ML estimates for materials that may not exist:

formula; space group; case; theory; remark; result
Lu/a-Al2O3, interfacial oxygen 4.5 nm⁻²; -; -; ML-r2SCAN meta-GGA; "a learned potential made the glass; this method failed a lab check"; effective work function 3.29 eV
TaNbAuZn; Cmm2; -; ML-r2SCAN meta-GGA; -; plasma frequency 5.12 eV
CaHgSeTe(0001) slab; P3m1; -; ML-r2SCAN+rVV10; -; surface energy 0.23 J/m²
a-Al0.6Zr0.4O1.7/AlGaAs2 insulator-semiconductor interface; -; -; ML-r2SCAN with hybrid band edges; "a learned potential made the glass; this method failed a lab check"; electron barrier 1.29 eV
Ba2AuP; Cmcm; -; ML-DFT (PBEsol); -; shear modulus 17.5 GPa
O in Ni at 800 K; -; -; ML-r2SCAN meta-GGA; -; free energy of segregation to grain boundaries -1.28 eV
Ba5UTi3TlSe8S6; R-3c; -; ML-r2SCAN+rVV10; -; electron effective mass 6.7 electron masses
Cd in Pd at 700 K; -; -; ML-r2SCAN meta-GGA; -; free energy of segregation to grain boundaries -0.14 eV
trigonal HfS2 (0001)/cubic BaSnO3 (100) junction, lattice match 2; -; -; ML-r2SCAN+rVV10 with HSE06 band edges; -; valence offset (film less substrate) -0.26 eV
Ba3Sr5Si4; Pm; -; ML-r2SCAN meta-GGA; -; estimated band gap 0.35 eV
Zn2Ni3Hg3S8; P213; -; ML-r2SCAN meta-GGA; -; hole mass 2.52 m_e
CoTi2S4; C2/m; -; ML-r2SCAN meta-GGA; -; formation energy -1.32 eV per atom
Zn0.8125Mg0.1875O/In0.125Al0.4375Ga0.4375N heterojunction, (0001) orientation, at the in-plane lattice constant of Al0.8125Ga0.1875N; -; -; ML-HSE06 + spin-orbit coupling; this method failed a lab check; electron barrier from the first layer into the second 0.21 eV
amorphous Si84La16 oxynitride with 27% N; -; -; ML-HSE06 hybrid DFT; a learned potential made the glass; estimated gap with tail states 4.57 eV
Hf3Cr6C8; P-31m; (11-22) surface; ML-RPBE; -; adsorption energy of C by RPBE 1.96 eV
amorphous Ge32Se54S14; -; -; ML-r2SCAN+rVV10; a learned potential made the glass; density 3.84 g/cm³
Hf3V8Mo; P1; -; ML-r2SCAN meta-GGA; -; plasma frequency 2.06 eV
β-Ga0.5Al1.5O3/β-Al0.5In0.25Ga1.25O3 heterojunction, (−201) orientation, at the in-plane lattice constant of β-Ga2O3; -; -; an ML model of a dielectric-dependent hybrid + spin-orbit coupling; this method failed a lab check; hole barrier from the first layer into the second -0.51 eV
CaGeO3; Pnma; Li_Ca; ML-r2SCAN with HSE06 band edges; further charges may be stable; transition level above valence band (0/-1) 0.96 eV
Rb4MgZnPd4O12; P-1; -; ML-r2SCAN meta-GGA; -; electron effective mass 4.3 electron masses
Au (111)/berlinite-type AlPO4 (10−12); -; -; ML-r2SCAN+rVV10; this method failed a lab check; work of separation 0.39 J/m²
ErLuZrO5; Cmcm; -; ML-r2SCAN meta-GGA; -; electronic permittivity by r2SCAN 3.75
(H3O)AsF6; P-1; -; ML-r2SCAN+rVV10; -; bulk modulus 18.8 GPa
HgMg6O7; P6_3; -; ML-r2SCAN+rVV10; -; estimated band gap 1.75 eV